# Approximate values from a learned model for possibly hypothetical materials (not calculations)

amorphous SiO2–HfO2 dielectric stack incorporating a layer of Ga–B–O with cation fractions of 75% Ga and 25% B
functional: ML-r2SCAN
remark: a learned potential made the glass; this method failed a lab check; the HfO2 is largely crystalline
shift in threshold voltage: 0.097 V

trigonal Ag2CoAlO4 (P-3m1), oxygen vacancy
functional: ML-HSE06
remark: further charges may be stable
transition level ε(+/0) measured from the VBM: 1.18 eV

cubic Na2HgAsI6 (Fm-3m)
functional: ML-r2SCAN+rVV10
shear modulus μ: 6.5 GPa

amorphous As34Si31Se35
functional: ML-r2SCAN with HSE06's shift
remark: a learned potential made the glass; this method failed a lab check
predicted Tauc gap: 1.72 eV

BiTl/a-HfO2
functional: ML-r2SCAN
remark: a learned potential made the glass
unrelaxed W_sep: 0.26 J m-2

tetragonal ZrIr4Sn6 (I-42m)
functional: ML-r2SCAN
E_f: -0.36 eV/atom

Sr2Ta2O7(010) on top of trigonal La2O3(0001)
functional: ML-r2SCAN+rVV10
remark: this method failed a lab check
ideal work of separation: 0.95 J m-2

NaAlF4(010) on top of InAs(100)
functional: ML-r2SCAN+rVV10
remark: this method failed a lab check
ideal work of separation: 0.29 J m-2